# Properties predicted by machine learning (not simulated directly)

We ran ML-r2SCAN on NaPu₂F₇ (space group R3̄m, rhombohedral) and found that its hole effective mass is 48 m0.

We ran ML-r2SCAN on Mg₆Sb₄As₂O₂₁ (space group P4, tetragonal) and found that its hole effective mass is 4.6 m0.

We ran ML-r²SCAN+U on As₂RhGaO₆ (space group Cm, monoclinic) and found that its hole effective mass is 3.23 m0.

When MnFe₃B₂MoO₁₀ (space group Amm2, orthorhombic) is calculated with ML-r²SCAN+U, the hole effective mass is 9.7 m0.

We ran ML-r²SCAN+rVV10 on Rb₄ThSe₄ (space group C2/m, monoclinic) and found that its hole effective mass is 3.12 m0.

When RbScPo₂ (space group R3̄m, rhombohedral) is calculated with ML-r²SCAN+rVV10, the hole effective mass is 0.36 m0.

When ClAlS₂ (space group C2/c, monoclinic) is calculated with ML-r2SCAN, the hole effective mass is 1.52 m0.

We ran ML-r²SCAN+U on magnesium metatitanate (space group P1, triclinic) and found that its hole effective mass is 4.1 m0.

We ran ML-r2SCAN on Y₃GaTe₆ (space group Cmme, orthorhombic) and found that its hole effective mass is 0.47 m0.

We ran ML-r2SCAN on Ca₁₂Sn₄PH₂N (space group P2₁/c, monoclinic) and found that its hole effective mass is 0.53 m0.

When C₂₀H₁₆ClNO (space group C2/m, monoclinic) is calculated with ML-r²SCAN+rVV10, the hole effective mass is 8.4 m0.

We ran ML-r²SCAN+rVV10 on CsTaSiAg₂Se₅ (space group P4̄, tetragonal) and found that its hole effective mass is 1.16 m0.

When C₇H₁₃Cl₃HgN₂ (space group Cc, monoclinic) is calculated with ML-r²SCAN+rVV10, the hole effective mass is 5.7 m0.

We ran ML-r2SCAN on Li3Pd2OF5 (space group Cm) and found that its hole effective mass is 4.2 m0.

When Si₅H₂N₅F₃ (space group C2/c, monoclinic) is calculated with ML-r2SCAN, the hole effective mass is 2.85 m0.

When SiGe₁₄W₈O₄₀ (space group P2₁, monoclinic) is calculated with ML-r2SCAN, the hole effective mass is 7.3 m0.